{"compound": "Ge0.9375Sn0.0625/Hg0.125Mg0.875S heterostructure (substrate: Zn0.875Cd0.125Se(001))", "method": "ML-HSE06 + SOC", "remark": "this method failed a lab check", "conduction band offset (second layer relative to the first layer) [eV]": 0.20}
{"compound": "melt-quenched amorphous tin calcium gallium germanium oxide (Ca/(Sn+Ca+Ga+Ge) = 0.33, Ga/(Sn+Ca+Ga+Ge) = 0.26, Ge/(Sn+Ca+Ga+Ge) = 0.05)", "method": "ML-r²SCAN+rVV10", "remark": "a learned potential made the glass", "mass density [g/cm3]": 5.07}
{"compound": "Pt(Mg) alloy at 750 K", "method": "ML-r2SCAN meta-GGA", "grain boundary segregation free energy [eV]": 0.05}
{"compound": "CaO", "space_group": "P63mc", "system": "Ca migration by the interstitial mechanism, charge: 2, path: the easiest", "method": "ML-r²SCAN on a learned potential's paths", "E_mig [eV]": 0.66}
{"compound": "SrO2", "space_group": "R-3", "system": "neutral V_O defect, O-rich growth conditions", "method": "ML-r2SCAN meta-GGA", "defect formation energy [eV]": 0.75}
{"compound": "I4_1/amd hafnium silicate (101) with a Fd-3m LaMg2(111) overlayer", "method": "ML-r²SCAN+rVV10", "remark": "this method failed a lab check", "W_sep [J m⁻²]": 1.78}
{"compound": "amorphous Ga56Mg44 oxide", "method": "ML-r²SCAN+rVV10", "remark": "a learned potential made the glass", "formation energy [eV/atom]": -2.36}
{"compound": "LiIO4", "space_group": "P-4", "method": "ML-r2SCAN meta-GGA", "G [GPa]": 9.8}
{"compound": "P4_2/mnm germanium dioxide (100) with a P2_1/c Co2Al9(001) overlayer, lattice match 2", "method": "ML-r²SCAN+rVV10", "remark": "this method failed a lab check", "W_sep [J m⁻²]": 2.43}
{"compound": "Sc2OsMg(331) slab", "space_group": "Fm-3m", "method": "ML-r2SCAN meta-GGA", "surface energy γ [J m⁻²]": 1.42}
{"compound": "MnS (2L)", "method": "ML-r²SCAN+rVV10", "remark": "this method failed a lab check", "work of separation W_sep [J m⁻²]": 0.381}
{"compound": "C12H12N2O4S2(31-1) slab", "space_group": "C2/c", "method": "ML-r²SCAN+rVV10", "valence band maximum below the vacuum level [eV]": 5.61}